Estimates, from a fitted model

Columns: ML-estimated band gap [eV]; ML-estimated atomic volume [Å³]; ML-estimated thermal conductivity [W m⁻¹ K⁻¹]; ML-estimated Debye temperature [K]
ZrP2Se7 is 1.5, 27, 1.55, 170
LaMnI0.08O2.92 is 1.4, 12.6, 3.41, 400
SrPb3F8 is 5.8, 16.8, 0.86, 240
EuV2SbO8 is 2.1, 12.7, 3.30, 420
Pd0.6Sr0.4O is 1.3, 13.6, 5.7, 380
Sb2NiSe7Mo is 0.76, 24, 1.13, 180
Er2SiSeO4 is 3.5, 13.9, 2.27, 370
Sc0.08Bi1.92O3 is 3.1, 16.4, 1.08, 240
Cu2MnGeSe2S2 is 1.9, 21, 1.53, 260
CuNi0.94Ba0.06C4O4 is 2.5, 15.3, 4.80, 320
CsVAsO5 is 1.9, 16.8, 1.67, 300
In(SO4)(OH) is 5.0, 11.5, 2.79, 370
Cu8GeO6 (Pmn21) is 1.8, 12.4, 1.80, 250
Te0.3Se1.7Ir0.67 is 0.65, 21, 3.13, 240
BaErOP is 1.7, 23, 1.89, 280
Ag0.4Rb0.6YSiS4 is 3.0, 24, 0.84, 260